Properties predicted by machine learning for possibly hypothetical materials (not simulated directly):

With ML-DFT (r2SCAN), we obtain for dilute-limit Ge incorporation in Ni a solution energy relative to the elemental solute of -0.78 eV.
With ML-r2SCAN+rVV10, we obtain for dilute-limit Ru incorporation in hexagonal C (space group P6₃/mmc) a solution energy relative to the elemental solute of 5.32 eV.
With ML-DFT (r2SCAN), we obtain for dilute-limit Ru incorporation in tetragonal Sn (space group I4₁/amd) a solution energy relative to the elemental solute of 0.96 eV.